# Surrogate-model predictions for materials that may not exist

Calculations on amorphous Al49La42Sc9 oxide with ML-r2SCAN+rVV10 (remark: a learned potential made the glass) yield a density of 4.8 g/cm3.